Machine-learning estimates for known or invented materials (not first-principles results)

| Crystal | Space group | Functional | Bulk modulus [GPa] |
|---|---|---|---|
| Ti$_5$Cu$_4$B$_8$ | Immm | ML-DFT (PBEsol) | 220 |
| Mg4RhAs11Se24 | R3 | ML-r2SCAN+rVV10 | 30.3 |
| ErTa$_2$Ir$_6$Au$_9$ | P$\bar{3}$m1 | ML-DFT (r2SCAN) | 201 |
| Li$_3$Hf$_6$Ta$_4$N$_9$ | P4/nmm | ML-DFT (r2SCAN) | 221 |
| SnCuTe | R32 | ML-r2SCAN+rVV10 | 62 |
| Ca$_7$Mg$_2$IrAu$_3$ | Pmm2 | ML-DFT (r2SCAN) | 38.4 |
| P$_5$Ru$_4$Fe | R$\bar{3}$m | ML-DFT (r2SCAN) | 223 |
| Mn3Re2O10 | R-3m | ML-r2SCAN+rVV10 | 50.0 |
| La$_3$Ca$_2$Se | P6/mmm | ML-DFT (r2SCAN) | 29.1 |
| Ni$_{15}$Os$_8$B$_6$ | Fm$\bar{3}$m | ML-DFT (r2SCAN) | 287 |
| CFeO4Tl | #173 | ML-r2SCAN+U | 42.7 |
| BaSr$_2$ | P$\bar{3}$m1 | ML-DFT (r2SCAN) | 10.3 |
| V$_3$Sb$_2$ | C2/m | ML-DFT (r2SCAN) | 77 |
| CsK$_2$TlI$_4$ | P2/m | ML-r2SCAN+rVV10 | 13.7 |
| YIn$_7$Ge$_{23}$Rh$_3$Au$_{42}$ | R3 | ML-DFT (r2SCAN) | 101 |
| Ba$_3$CuSi$_3$ | Imm2 | ML-DFT (r2SCAN) | 38.7 |